formula; method; result
Na2PtO2(001)/tetragonal HfO2(001) heterojunction; ML-r²SCAN+rVV10 with HSE06 band edges; valence band offset (Na2PtO2 relative to HfO2) 4.25 eV
Cs2PbCl6(110)/rhombohedral Al2O3(0001) heterojunction; ML-r²SCAN+rVV10 with HSE06 band edges; valence band offset (Cs2PbCl6 relative to Al2O3) -0.69 eV
Ar(100)/tetragonal BaTiO3(110) heterojunction, fit 2; ML-r²SCAN+rVV10 with HSE06 band edges; valence band offset (Ar relative to BaTiO3) -4.24 eV
BeS(110)/MgV2O6(201) heterojunction; ML-r²SCAN+rVV10 with HSE06 band edges; valence band offset (BeS relative to MgV2O6) 2.27 eV
HfO2(001) (Pbca)/Li3P(0001) heterojunction; ML-r²SCAN+rVV10 with HSE06 band edges; valence band offset (HfO2 relative to Li3P) -4.14 eV
KN3(001)/rhombohedral GeTe(11-20) heterojunction; ML-r²SCAN+rVV10 with HSE06 band edges; valence band offset (KN3 relative to GeTe) -2.34 eV
Mg2SiO4(100)/InP(100) heterojunction; ML-r²SCAN+rVV10 with HSE06 band edges; valence band offset (Mg2SiO4 relative to InP) -2.75 eV
R3m GeTe(11-20) on P63/mmc SrAgP(10-10); ML-r²SCAN+rVV10 with HSE06 band edges; valence band offset (GeTe relative to SrAgP) -0.41 eV